Surrogate-model predictions

Crystal  Theory  Remark  Work of separation [J/m²]
t-HfO$_2$ (101) covered by monoclinic TiS$_3$ (10$\bar{1}$)  estimated r²SCAN+rVV10  -  0.61
cubic SnTe (110) covered by orthorhombic BaPd (010)  estimated r²SCAN+rVV10  this method failed a lab check: work of separation  1.16
tetragonal PbTiO$_3$ (210) covered by rhombohedral HgIn (01$\bar{1}$2)  estimated r²SCAN+rVV10  this method failed a lab check: work of separation  0.86
cubic PrH$_2$ (110) covered by cubic MgAu (110)  estimated r²SCAN+rVV10  -  1.3
pyroxene-type BiGaO$_3$ (100) covered by orthorhombic Ca$_2$Sn (100)  estimated r²SCAN+rVV10  -  1.59
Pnma ZrPtGe(001) on Fm-3m CaS(100)  estimated r²SCAN+rVV10  this method failed a lab check: work of separation  1.1
β-SiB$_3$ (010) covered by orthorhombic LaInO$_3$ (001)  estimated r²SCAN+rVV10  -  2.15
P4/mmm FePt(100) on R-3m NaTlO2(10-14)  estimated r²SCAN+rVV10  this method failed a lab check: work of separation  2.82